Estimated by a model fitted to DFT

Compound & Theory & Remark & Interfacial work of separation [J/m^2] \\
\hline
tetragonal SrGa₄(103)/orthorhombic PtSi(011) junction & surrogate r²SCAN+rVV10 & - & 1.94 \\
cubic CoAl(110)/cubic CdS(110) junction & surrogate r²SCAN+rVV10 & this method failed a lab check: work of separation & 1.7 \\
cubic PtSn₂(111)/orthorhombic BaCO₃(100) junction & surrogate r²SCAN+rVV10 & this method failed a lab check: work of separation & 0.44 \\
tetragonal Ir₃Si(001)/CsCl-type YbIn(110) junction & surrogate r²SCAN+rVV10 & - & 3.69 \\
fcc Pb(111)/cubic BAs(111)B junction & surrogate r²SCAN+rVV10 & this method failed a lab check: work of separation & 1.16 \\
bcc Ta(100)/cubic BaSnO₃(100) junction & surrogate r²SCAN+rVV10 & this method failed a lab check: work of separation & 3.25 \\
cubic Ir(111)/monoclinic Pd₅B₂(100) junction & surrogate r²SCAN+rVV10 & - & 3.89 \\
P3121 Se(10-10) on R-3 CaPdF6(01-12) & surrogate r²SCAN+rVV10 & - & 0.31 \\
β-Ta₂N(112̄1̄)/tetragonal Co₂B(110) junction & surrogate r²SCAN+rVV10 & - & 4.49 \\
cubic YZn(100)/tetragonal PtS(101) junction & surrogate r²SCAN+rVV10 & this method failed a lab check: work of separation & 3.62 \\
P63/mmc RhTe(10-11) on Ibam V6Si5(010) & surrogate r²SCAN+rVV10 & - & 3.32 \\
rhombohedral InF₃(101̄4)/trigonal Mg₃Nb₆O₁₁(112̄0) junction & surrogate r²SCAN+rVV10 & - & 2.37 \\
C15 MgCu₂(111)/CsCl-type SmRh(111) junction & surrogate r²SCAN+rVV10 & - & 3.36 \\
tetragonal MgSiAs₂(101)/defect chalcopyrite ZnIn₂Te₄(100) junction & surrogate r²SCAN+rVV10 & - & 0.75 \\
P63/mcm Ti5Si3(0001) on Pm-3n Cr3Si(111) & surrogate r²SCAN+rVV10 & - & 4.36 \\
hexagonal AuSn(101̄1)/cubic ZrC(100) junction & surrogate r²SCAN+rVV10 & - & 1.83 \\
rhombohedral TlBiS₂(101̄1)/tetragonal BaSe₃(100) junction & surrogate r²SCAN+rVV10 & - & 0.62 \\
Ir(111) coating on lithiophosphate-type Li₃PO₄(010) & surrogate r²SCAN+rVV10 & this method failed a lab check: a work of adhesion's change between two substrates & 0.77 \\
P-3m1 Ni2In3(0001) on Fd-3m Bi2Ru2O7(100) & surrogate r²SCAN+rVV10 & - & 1.78 \\
cubic TaIr₃(111)/tetragonal TaO₂(100) junction & surrogate r²SCAN+rVV10 & - & 3.08 \\
hexagonal PtSb(101̄1)/tetragonal WSi₂(110) junction & surrogate r²SCAN+rVV10 & - & 2.78 \\
cubic V₃Sb(110)/orthorhombic Cu₂GeTe₃(010) junction & surrogate r²SCAN+rVV10 & - & 3.5 \\
Cmce Ga(100) on Fm-3m Rh(100) & surrogate r²SCAN+rVV10 & - & 4.47 \\
hexagonal Co(101̄0)/ε-GaSe(0001) junction & surrogate r²SCAN+rVV10 & this method failed a lab check: work of separation & 0.63 \\